Learned estimates of DFT results for real and hypothetical materials

compound & symmetry & method & phonon free energy Fph(600 K) [meV per atom] \\
\hline
triclinic BaSrTe2 & #2 & ML-r²SCAN+rVV10 & -251 \\
Mg5O8 & C2/m & ML-r²SCAN+U & -11 \\
orthorhombic TaY2LaS7 & #63 & ML-r2SCAN meta-GGA & -136 \\
monoclinic Sn3Cr5Ti4F30 & #14 & ML-r²SCAN+U & -94 \\
MgGa2Se4 & I-42m & ML-r²SCAN+rVV10 & -161 \\
monoclinic FeMgSbO5 & #15 & ML-r²SCAN+U & -30 \\
Sm2Sn2S7 & Cmm2 & ML-r2SCAN meta-GGA & -144 \\
trigonal CrSrTeO6 & #149 & ML-r2SCAN meta-GGA & -39 \\
Sr5Te4S & Immm & ML-r²SCAN+rVV10 & -222 \\
monoclinic Ca3SbP & #14 & ML-r²SCAN+rVV10 & -164 \\
orthorhombic AuSr2N & #63 & ML-r2SCAN meta-GGA & -196 \\
cubic SnNa8As4 & #227 & ML-r²SCAN+rVV10 & -186 \\
orthorhombic MgZn2F6 & #58 & ML-r2SCAN meta-GGA & -79 \\
trigonal Rh2BaGe6 & #162 & ML-r2SCAN meta-GGA & -176 \\
cubic Ba4SiP4 & #198 & ML-r²SCAN+rVV10 & -175 \\
cubic Si7N & #215 & ML-r2SCAN meta-GGA & -36 \\
orthorhombic CsP4N7 & #62 & ML-r2SCAN meta-GGA & 31 \\
cubic YSi2Al20 & #227 & ML-r2SCAN meta-GGA & -104 \\
HNaCdO2 & Pm & ML-r2SCAN meta-GGA & -28 \\
orthorhombic MnYO3 & #51 & ML-r2SCAN meta-GGA & -45 \\
cubic GaTi3 & #223 & ML-r2SCAN meta-GGA & -127 \\
monoclinic SnMnTe2Se2 & #12 & ML-r²SCAN+rVV10 & -203 \\
C3H16F7N & P63 & ML-r2SCAN meta-GGA & 126 \\
cubic AlPdNiSc & #216 & ML-r2SCAN meta-GGA & -146 \\
triclinic ZnSb2F12 & #2 & ML-r²SCAN+rVV10 & -80 \\
trigonal Cr2Po2Te & #163 & ML-r2SCAN meta-GGA & -219 \\
hexagonal CdVMnRbCl7 & #173 & ML-r²SCAN+rVV10 & -177 \\
tetragonal MnAgLiI4 & #82 & ML-r²SCAN+U+rVV10 & -253 \\
monoclinic YH2IO6 & #11 & ML-r2SCAN meta-GGA & 17 \\
LaSc15In32O72 & P3 & ML-r2SCAN meta-GGA & -53 \\
orthorhombic CdSrB8O14 & #36 & ML-r2SCAN meta-GGA & 53 \\
triclinic SnZrBa2O6 & #2 & ML-r2SCAN meta-GGA & -86 \\